Estimated by a model fitted to DFT

| Crystal | Symmetry | System | Theory | Result |
|---|---|---|---|---|
| rock-salt MgO | - | Te_O-V_O pair in charge state +2 | ML-predicted HSE06 | migration barrier 3.37 eV |
| Y3Al5O12 | Ia-3d | +2 state of the Se_O-V_O pair, garnet | estimated r2SCAN | migration barrier 2.24 eV |
| SiC | - | vacancy-mediated Hf_C (V_C partner) [0], 3C | ML-HSE06 | migration barrier 5.52 eV |
| zinc-blende ZnS | - | La substituting Zn and migrating via a Zn vacancy, q = -1 | ML-estimated HSE06 | rate-limiting migration barrier 1.94 eV |
| C | - | interstitial Zr, q = +2, diamond-cubic | ML-estimated r2SCAN | migration barrier 2.64 eV |
| CoSi2 | Fm-3m | In migration by the vacancy mechanism, fluorite-type, on Si's site, paired with a vacancy of Si | ML-r2SCAN | migration barrier 2.08 eV |
| bixbyite In2O3 | - | Ru on interstitial sites in the +1 charge state | ML-estimated HSE06 | diffusion barrier 1.37 eV |
| Ga2O3 | - | diffusing Pd interstitials [+2], β-phase | surrogate r2SCAN | hopping barrier for long-range diffusion 0.79 eV |
| CaF2 | Fm-3m | vacancy-mediated Hf diffusion, fluorite-type, on Ca's site, paired with a vacancy of Ca, charge 0 | ML-predicted HSE06 | migration barrier 2.83 eV |
| MoS2 | - | 0 state of the interstitial Re atom, bulk 2H | estimated HSE06 | migration barrier 1.46 eV |